# ML estimates for materials that may not exist (not simulated directly)

With ML-r²SCAN, we obtain for tetragonal La2MgAg3Al4 in P-4m2 a minimum reflectance of the dip of 48.5 %.
With ML-r²SCAN, we obtain for tetragonal ScZn2Si2NiIrRu2 in P4mm a minimum reflectance of the dip of 44.2 %.
Calculations on CaYCu4Pt4Rh in Immm with ML-r²SCAN yield a minimum reflectance of the dip of 54.0 %.
Calculations on hexagonal MgMoNi in P-62m with ML-r²SCAN yield a minimum reflectance of the dip of 55.1 %.